Properties predicted by machine learning for real and hypothetical materials (not simulated directly):

Ag2HgGeS4 [I-42m], at 300 K; ML-r2SCAN+rVV10; isotope-pure lattice thermal conductivity (LTC) 0.39 W m⁻¹ K⁻¹
tetragonal MgCu₂GeSe₄ [No. 82], at 300 K; ML-r2SCAN; isotope-pure lattice thermal conductivity (LTC) 4.5 W m⁻¹ K⁻¹
B2P2N2Br4Cl6 [Cmce], at 300 K; ML-r2SCAN+rVV10; isotope-pure lattice thermal conductivity (LTC) 0.63 W m⁻¹ K⁻¹
orthorhombic ScLa₃S₆ [No. 58], at 300 K; ML-r2SCAN; isotope-pure lattice thermal conductivity (LTC) 2.01 W m⁻¹ K⁻¹